# Values estimated by a neural network (not simulated directly)

[ML-r2SCAN+rVV10] Bi2CuF8 [P-1]: B_0 = 52 GPa
[ML-r2SCAN+U and HSE06] MnGeTeO6 [P1]: ε_inf = 3.8
[ML-r2SCAN meta-GGA] ZrSr3Se5 [Immm]: hole mass = 0.6 m₀
[ML-r2SCAN meta-GGA] AlGaCaSe4(105) [I-4m2], from the bulk band edges: IP = 6.1 eV
[ML-r2SCAN meta-GGA] Pd16Fe24In5Ta9Hf6 [C2/m]: enthalpy of formation = -0.2 eV/atom
[ML-r2SCAN meta-GGA] ThNi2B2N [I4/mmm]: electron-phonon resistivity at 300 K = 23 μΩ-cm
[ML-r2SCAN meta-GGA] Zr3Ni4Si4 [Immm], (130) surface: work function = 4.2 eV
[ML-r2SCAN meta-GGA] Fe2GeCrO8 [I-4]: enthalpy of formation = -1.6 eV/atom
[ML-r2SCAN meta-GGA] NPt [P6_3/mmc]: electron-phonon resistivity at 300 K = 14 μΩ-cm
[ML-r2SCAN meta-GGA] Nb2TiCu3O9 [P-3m1]: B_0 = 206 GPa
[ML-r2SCAN+U+rVV10] Fe2Cl3F [C2/m] (remark: without LO-TO splitting): highest Γ-point phonon frequency = 371 cm^-1
[ML-r2SCAN meta-GGA] V4Ti8ZnLi4N17 [I4/m]: enthalpy of formation = -1.4 eV/atom
[ML-r2SCAN meta-GGA] elemental silver, isolated Ga solute atom: E_sol relative to the pure solute element = 0.0 eV
[ML-r2SCAN+rVV10] C20H12N2O4Pb [P-1]: electron effective mass = 6 m₀
[ML-r2SCAN+rVV10 with HSE06 band edges] Au(110) on a SrO(100) substrate (remark: this method failed a lab check): Schottky barrier Φ_n = 2.7 eV
[ML-r2SCAN+rVV10] C19H16N2 [P-1]: enthalpy of formation = 0.0 eV/atom
[ML-r2SCAN+rVV10 with HSE06 band edges] Zr(0001) on Li2SiO3(100) (lithium metasilicate structure): Schottky barrier Φ_n = 1.9 eV
[ML-r2SCAN with hybrid band edges] amorphous B0.7Ga0.3O1.5/4H-SiC (remark: a learned potential made the glass; this method failed a lab check): conduction band discontinuity ΔE_c (positive if higher in B0.7Ga0.3O1.5) = 1.5 eV
[ML-r2SCAN meta-GGA] Pd8Ge3 [P-3]: enthalpy of formation = -0.5 eV/atom
[ML-HSE06 with spin–orbit coupling] In0.1875Al0.125Ga0.6875As0.9375P0.0625/In0.375Ga0.625As0.5625P0.4375, strained to Ge (001) (remark: this method failed a lab check): conduction band discontinuity ΔE_c (positive if higher in In0.375Ga0.625As0.5625P0.4375) = -0.1 eV
[ML-r2SCAN meta-GGA] Tl/amorphous Al2O3 gate stack (remark: a learned potential made the glass): unrelaxed work of separation = 0.3 J/m²
[ML-r2SCAN+rVV10] film of TiO2(110) (P4_2/mnm) on AlInN2(100) [wurtzite (11-20)] (remark: this method failed a lab check): interface separation energy = 1.3 J/m²
[ML-r2SCAN+rVV10] a-Si58N42 (mass density 2.332 g cm⁻³) (remark: a learned potential made the glass): formation energy = -0.6 eV/atom
[ML-r2SCAN meta-GGA] solid solution of niobium in titanium at a temperature of 700 K: GB segregation free energy = -0.3 eV
[ML-r2SCAN+U] Be4Ge4O13 [P-1]: electron effective mass = 0.9 m₀
[ML-HSE06 with spin–orbit coupling] Al0.625Ga0.375As0.625Sb0.375/In0.875Al0.125As0.9375P0.0625 on AlAs0.5625Sb0.4375(001) (remark: this method failed a lab check): valence band discontinuity ΔE_v (positive if higher in Al0.625Ga0.375As0.625Sb0.375) = 0.1 eV
[ML-r2SCAN meta-GGA] crystalline Mn3AlN4/amorphous HfSiO4 gate stack (remark: a learned potential made the glass): unrelaxed work of separation = 1.2 J/m²
[ML-r2SCAN+rVV10] amorphous Co52Nb19Y17Hf12 oxide (remark: a learned potential made the glass): E-modulus = 106 GPa
[ML-r2SCAN+rVV10 with HSE06 band edges] Pn-3m Ag2O(110) on Pnma BeAl2O4(010): valence band discontinuity ΔE_v (positive if higher in Ag2O) = 2.2 eV
[ML-r2SCAN+rVV10 with HSE06 band edges] ScPt3(100) on a Ba3P4(010) substrate (remark: this method failed a lab check): Schottky barrier Φ_n = 0.5 eV
[ML-r2SCAN+rVV10] CaLiKCl4 [C2/m]: electron effective mass = 0.6 m₀
[ML-r2SCAN meta-GGA] amorphous Ge38Si8Te50S4 (remark: a learned potential made the glass): ε(0) = 23